Estimates, from a fitted model

Columns: ML-estimated total thermal conductivity [W/(m K)]; ML-estimated enthalpy of formation ΔH_f [eV/atom]
Eu2SrO4 = 3.05, -3.3
CsNiBi = 1.06, -0.25
Cs2Li2CuCl6 = 0.72, -1.8
TmSbPd = 3.04, -1.2
Co4TbAs12 = 3.68, -0.39
TaCaO3 = 19.8, -3.2
Bi6Sc3SbSe12 = 0.81, -0.80
Zn2BaN2 = 3.63, -0.46
zinc hexafluorogermanate (Fm-3m, cubic) = 4.33, -2.7
Hf3Sb4Fe3 = 4.33, -0.45
CuCr0.96Sn1.04S4 = 1.27, -0.65
Cr3P3C3S7 = 4.77, -0.30
NaPS2 = 1.94, -0.72
calcium peroxide = 5.5, -2.3
Cd2AlLiS4 = 3.27, -1.1
H2CO3 = 2.60, -1.2
PdSe6Br2 = 1.62, -0.16
BiCu3Se4 = 4.34, -0.23
SmSb2S2 (P-3m1) = 11.3, -1.2
KTiAsO = 3.15, -1.7
RhYSb = 10.1, -1.0
Ca1.8Tm2.2Bi3 = 1.98, -1.0
Bi9Mn4Sr9 = 1.18, -0.77
FeKC6Cl3O3 = 2.22, -0.66